Task: estimate the ML-r2SCAN+rVV10 result for amorphous Si68Hf19B13 oxynitride with 5% N (remark: a learned potential made the glass).
Answer: formation energy -2.92 eV/atom

Q: What does ML-r2SCAN, quasi-harmonic to first order give for MnAl3 [Pnma]?
A: The mean linear thermal expansion at 300 K by r2SCAN is 14.5 10⁻⁶/K.

Task: estimate the ML-r2SCAN+rVV10 result for C16H9ClO2S [P-1].
Answer: hole mass 7.1 m_e

Task: estimate the ML-r2SCAN meta-GGA result for CaGe on InAlAs2(001).
Answer: interface energy -0.36 J/m²

Task: estimate the ML-r2SCAN meta-GGA result for a (110)-oriented surface of ZrSc6Zn2Hg2 [Fm-3m].
Answer: work function 3.69 eV

Task: estimate the ML-r2SCAN+U result for CaCrW(PO4)3 [R3c] (at a temperature of 300 K).
Answer: isotopically pure lattice thermal conductivity 1.47 W/(m K)

Q: What does ML-r2SCAN+rVV10 with HSE06 band edges give for monolayer PtTe2 in contact with Pt(100) (remark: this method failed a lab check)?
A: The electron barrier is 1.00 eV.

Task: estimate the ML-r2SCAN+rVV10 with HSE06 band edges result for I4/mcm Ta2B(101) on P3121 BaZnO2(0001) (remark: this method failed a lab check).
Answer: electron barrier 0.52 eV

Q: What does ML-r2SCAN meta-GGA give for Li12TaSb3O16 [P4122]?
A: The hole mass is 6.5 m_e.

Task: estimate the ML-r2SCAN+rVV10 with HSE06 band edges result for Li(110)/baddeleyite-structured ZrO2(111).
Answer: electron barrier 0.54 eV

Q: What does ML-r2SCAN meta-GGA give for amorphous SiScLaOxNy (Si:Sc:La = 47:36:17, O:N = 80:20) (remark: a learned potential made the glass)?
A: The formation energy is -2.94 eV/atom.

Q: What does ML-r2SCAN+rVV10 with HSE06 band edges give for TiAl(101) on KCl(001) (rock salt structure)?
A: The electron barrier is 1.90 eV.

Q: What does ML-r2SCAN meta-GGA give for a (110)-oriented surface of S [I4mm]?
A: The ionization potential is 5.93 eV.

Q: What does ML-r2SCAN+rVV10 with HSE06 band edges give for the tetragonal BiOCl(001)/orthorhombic perovskite NaMgF3(010) interface?
A: The valence offset (film less substrate) is 1.12 eV.

Q: What does ML-HSE06 hybrid DFT give for amorphous Si0.49Al0.31Y0.2O1.745 (remark: a learned potential made the glass)?
A: The predicted gap with tail states is 5.74 eV.

Task: estimate the ML-r2SCAN meta-GGA result for PtSn4 deposited on Si(111).
Answer: interface energy 0.58 J/m²

Q: What does ML-r2SCAN meta-GGA give for Zn2GaCuTe2Se2 [Pna21]?
A: The bulk modulus is 58 GPa.

Task: estimate the ML-r2SCAN meta-GGA result for a-SiO2/(Al,Ga)Ox/a-HfO2 (Al:Ga = 75:25 in the interlayer) (remark: a learned potential made the glass; this method failed a lab check; the HfO2 is largely crystalline).
Answer: threshold shift 0.195 V

Task: estimate the ML-r2SCAN+rVV10 result for Os(0001)/YF3(111) (remark: this method failed a lab check).
Answer: work of separation 0.71 J/m²

Task: estimate the ML-r2SCAN meta-GGA result for CuHg2ClSe4 [I-4].
Answer: mean lattice thermal conductivity with one isotope of each element at 300 K by the Boltzmann equation in r2SCAN 0.43 W/(m K)

Q: What does ML-r2SCAN meta-GGA give for Hf3Rh5 deposited on InAlP2(001)?
A: The interface energy is 0.57 J/m².

Task: estimate the ML-r2SCAN meta-GGA result for Nd3Sm16Y9Pt12 [P-6m2].
Answer: shear modulus 21.0 GPa

Task: estimate the ML-r2SCAN+rVV10 result for amorphous As0.6La0.3S0.1 (remark: a learned potential made the glass).
Answer: density 5.67 g/cm³

Task: estimate the ML-r2SCAN meta-GGA result for K2ZnO2 [I4/mmm] (remark: without LO-TO splitting).
Answer: highest zone-center phonon frequency 702 cm⁻¹